Estimated by a model fitted to DFT

{"formula": "K-terminated KMgF3(001) covered by Mo(110)", "xc": "ML-r2SCAN+rVV10", "remark": "this method failed a lab check: a work of adhesion's change between two substrates", "work of separation W_sep [J m⁻²]": 0.34}
{"formula": "YAg(110)/LiZn(110)", "xc": "ML-r2SCAN+rVV10", "work of separation W_sep [J m⁻²]": 1.9}
{"formula": "ScPt3(111)/Y2C(0001)", "xc": "ML-r2SCAN+rVV10", "work of separation W_sep [J m⁻²]": 3.69}
{"formula": "TiSi(001)/CdTe(110)", "xc": "ML-r2SCAN+rVV10", "remark": "this method failed a lab check: work of separation", "work of separation W_sep [J m⁻²]": 1.2}
{"formula": "HfMo2(110)/HgF2(110)", "xc": "ML-r2SCAN+rVV10", "remark": "this method failed a lab check: work of separation", "work of separation W_sep [J m⁻²]": 4.97}
{"formula": "I4/mmm KAgO(110) on P2/c LuTaO4(010)", "xc": "ML-r2SCAN+rVV10", "work of separation W_sep [J m⁻²]": 0.53}
{"formula": "Pb(111)/Pt(111)", "xc": "ML-r2SCAN+rVV10", "work of separation W_sep [J m⁻²]": 2.95}
{"formula": "TiB(001)/V3Si(110)", "xc": "ML-r2SCAN+rVV10", "work of separation W_sep [J m⁻²]": 5.73}